tetragonal KrF2(112) on a tetragonal ZnF2(110) substrate
functional: ML-r²SCAN+rVV10
interface dipole: -0.33 eV